## HfSiO4 with a crystalline W3Pt overlayer, with 7 O/nm² at the interface
ML-r2SCAN meta-GGA results
remark: a learned potential made the glass; this method failed a lab check
effective work function (EWF): 5.2 eV

## HfO2 with a crystalline HfC overlayer, with 7 O/nm² at the interface
ML-r2SCAN meta-GGA results
remark: a learned potential made the glass; this method failed a lab check
effective work function (EWF): 3.7 eV

## V3Sn on amorphous HfO2
ML-r2SCAN meta-GGA results
remark: a learned potential made the glass; this method failed a lab check
effective work function (EWF): 4.0 eV

## Al2O3 with a largely disordered TcZr overlayer, with 2 O/nm² at the interface
ML-r2SCAN meta-GGA results
remark: a learned potential made the glass; this method failed a lab check
effective work function (EWF): 3.7 eV

## crystalline Zr3MoC4 on amorphous HfSiO4
ML-r2SCAN meta-GGA results
remark: a learned potential made the glass; this method failed a lab check
effective work function (EWF): 4.3 eV

## Os3Ru on amorphous Al2O3 with 4.5 O/nm² between them
ML-r2SCAN meta-GGA results
remark: a learned potential made the glass; this method failed a lab check
effective work function (EWF): 5.4 eV

## HfO2 with a crystalline Ta3WC4 overlayer, with 7 O/nm² at the interface
ML-r2SCAN meta-GGA results
remark: a learned potential made the glass; this method failed a lab check
effective work function (EWF): 4.2 eV

## Al2O3 with an AlCd overlayer
ML-r2SCAN meta-GGA results
remark: a learned potential made the glass; this method failed a lab check
effective work function (EWF): 3.7 eV

## ZrO2 with a crystalline TaRuN2 overlayer
ML-r2SCAN meta-GGA results
remark: a learned potential made the glass; this method failed a lab check
effective work function (EWF): 4.0 eV

## crystalline Ti3Hf on amorphous HfO2 with 4.5 O/nm² between them
ML-r2SCAN meta-GGA results
remark: a learned potential made the glass; this method failed a lab check
effective work function (EWF): 3.6 eV

## SiO2 with a CuSi overlayer
ML-r2SCAN meta-GGA results
remark: a learned potential made the glass; this method failed a lab check
effective work function (EWF): 4.3 eV

## Hf3Si on amorphous ZrO2
ML-r2SCAN meta-GGA results
remark: a learned potential made the glass; this method failed a lab check
effective work function (EWF): 3.7 eV

## Al2O3 with a crystalline TiAlC2 overlayer, with 7 O/nm² at the interface
ML-r2SCAN meta-GGA results
remark: a learned potential made the glass; this method failed a lab check
effective work function (EWF): 4.8 eV

## ZrO2 with a MgSc overlayer
ML-r2SCAN meta-GGA results
remark: a learned potential made the glass; this method failed a lab check
effective work function (EWF): 3.5 eV

## Al2O3 with a crystalline PtW overlayer, with 2 O/nm² at the interface
ML-r2SCAN meta-GGA results
remark: a learned potential made the glass; this method failed a lab check
effective work function (EWF): 4.9 eV

## ZrO2 with a Si3Sc overlayer
ML-r2SCAN meta-GGA results
remark: a learned potential made the glass; this method failed a lab check
effective work function (EWF): 3.8 eV

## SiO2 with a largely disordered BeIr overlayer
ML-r2SCAN meta-GGA results
remark: a learned potential made the glass; this method failed a lab check
effective work function (EWF): 4.5 eV

## crystalline Zr3Hf on amorphous Al2O3 with 7 O/nm² between them
ML-r2SCAN meta-GGA results
remark: a learned potential made the glass; this method failed a lab check
effective work function (EWF): 3.4 eV

## HfO2 with a largely disordered AlAu overlayer, with 2 O/nm² at the interface
ML-r2SCAN meta-GGA results
remark: a learned potential made the glass; this method failed a lab check
effective work function (EWF): 3.7 eV

## Ti3Sn on amorphous HfSiO4
ML-r2SCAN meta-GGA results
remark: a learned potential made the glass; this method failed a lab check
effective work function (EWF): 4.1 eV

## SiO2 with a crystalline TiZrN2 overlayer
ML-r2SCAN meta-GGA results
remark: a learned potential made the glass; this method failed a lab check
effective work function (EWF): 3.3 eV

## ZrO2 with a Ti3Au overlayer
ML-r2SCAN meta-GGA results
remark: a learned potential made the glass; this method failed a lab check
effective work function (EWF): 3.8 eV

## SiO2 with a Mn3Tl overlayer
ML-r2SCAN meta-GGA results
remark: a learned potential made the glass; this method failed a lab check
effective work function (EWF): 4.2 eV

## ZrO2 with an AuSr overlayer, with 7 O/nm² at the interface
ML-r2SCAN meta-GGA results
remark: a learned potential made the glass; this method failed a lab check
effective work function (EWF): 4.0 eV

## HfO2 with a Pd3Au overlayer
ML-r2SCAN meta-GGA results
remark: a learned potential made the glass; this method failed a lab check
effective work function (EWF): 5.0 eV

## Al2O3 with a GaLu overlayer
ML-r2SCAN meta-GGA results
remark: a learned potential made the glass; this method failed a lab check
effective work function (EWF): 3.5 eV

## Al2O3 with a crystalline MoNi overlayer, with 2 O/nm² at the interface
ML-r2SCAN meta-GGA results
remark: a learned potential made the glass; this method failed a lab check
effective work function (EWF): 4.6 eV

## Al2O3 with an InTc overlayer, with 7 O/nm² at the interface
ML-r2SCAN meta-GGA results
remark: a learned potential made the glass; this method failed a lab check
effective work function (EWF): 5.0 eV

## HfO2 with a Bi3Ba overlayer, with 7 O/nm² at the interface
ML-r2SCAN meta-GGA results
remark: a learned potential made the glass; this method failed a lab check
effective work function (EWF): 4.5 eV

## Al2O3 with a Cr3Nb overlayer, with 2 O/nm² at the interface
ML-r2SCAN meta-GGA results
remark: a learned potential made the glass; this method failed a lab check
effective work function (EWF): 4.1 eV

## Al2O3 with a CoZn overlayer, with 4.5 O/nm² at the interface
ML-r2SCAN meta-GGA results
remark: a learned potential made the glass; this method failed a lab check
effective work function (EWF): 4.8 eV

## SiO2 with a crystalline HfMoN2 overlayer
ML-r2SCAN meta-GGA results
remark: a learned potential made the glass; this method failed a lab check
effective work function (EWF): 3.4 eV